These calculated values have been blurred a little, so none is exact

Calculations on S on the O site paired with an O atom at an interstitial site in monoclinic HfO2 (space group P21/c) with approximate HSE06 (remark: S_O–O_i(+2) has rearranged away from the named sites; S_O–O_i(0) has rearranged away from the named sites) yield a transition level for +2/0 relative to the VBM of 3.06 eV.